Rough figures, taken from calculations and perturbed at random

When the 1NN complex of a single Si atom replacing Hf with a single Hf vacancy in HfO2 (Pca21) is calculated with approximate HSE06 (remark: the host may rearrange around Si_Hf–v_Hf(-2); v_Hf can rearrange into a lower defect), the energy lowering upon pairing, Si_Hf(0) + v_Hf(-2) → Si_Hf–v_Hf(-2) is 1.44 eV.

We ran approximate HSE06 on substitutional Ca on the Al sublattice next to interstitial Cu in alpha-Al2O3 (R-3c) (remark: Ca_Al–Cu_i(+3) may not be converged) and found that its thermodynamic charge transition level (+3/+2) from the valence band is 0.31 eV.

When Cu migration by the interstitial mechanism in GaN (P63mc) (wurtzite, charge +1) is calculated with approximate HSE06, the activation energy for migration (within the (0 0 1) plane) is 1.32 eV.

When a complex of one Si atom in place of a host Hf atom and the Si_Hf substitutional defect at nearest-neighbour separation in Hf0.5Zr0.5O2 in hafnia's polar orthorhombic form, with Hf and Zr in alternate (001) planes is calculated with approximate HSE06 (remark: the host may rearrange around Si_Hf–Si_Hf(+2)), the +2/+1 thermodynamic level (from VBM) is 0.58 eV.

When a sulfur atom occupying a silicon site beside bismuth in place of one silicon atom in diamond cubic Si (Fd-3m) is calculated with approximate HSE06, the pair binding energy (Bi_Si(0) + S_Si(0) → Bi_Si–S_Si(0)) is 0.82 eV.

When a carbon atom occupying a boron site next to a boron vacancy in BN (F-43m) is calculated with approximate HSE06, the fixed-charge binding energy (q = +1) is 0.65 eV.

When Sc replacing a Si atom beside Al at a Si site in 4H-SiC is calculated with approximate HSE06, the 0/-1 charge-state transition energy above the VBM is -0.01 eV.

We ran approximate r2SCAN on Na_int in charge state +1 in ZrO2 (monoclinic) and found that its migration barrier (within the (-1 0 2) plane) is 2.85 eV.

When the O vacancy immediately neighbouring an empty O lattice site in β-Ga2O3 is calculated with approximate HSE06, the complex binding energy, v_O(0) + v_O(0) → v_O–v_O(0) is -0.11 eV.